Estimated by a model fitted to DFT

ML-predicted HSE06 gives C at the O position paired with a Li interstitial defect in ferroelectric orthorhombic HfO2 (remark: shallow levels aren't counted) a (-/+) thermodynamic transition level below the conduction band edge of 3.17 eV.